Predictions of a model fitted to DFT for possibly hypothetical materials

[ML-r²SCAN, quasi-harmonic to first order] Ta2Os3In in P-3m1: mean linear thermal expansion at 300 K by r2SCAN = 6.6 10⁻⁶/K
[ML-DFT-r2SCAN] Co4HfSc in P42/mmc: mean linear thermal expansion at 300 K = 10.4 ppm/K
[ML-DFT-r2SCAN] Mn2SnPd4Ru2Pt4 in Fm-3m: mean linear thermal expansion at 300 K = 10.8 ppm/K
[ML-DFT-r2SCAN] O4Ra2W in I41/acd: mean linear thermal expansion at 300 K = 9.4 ppm/K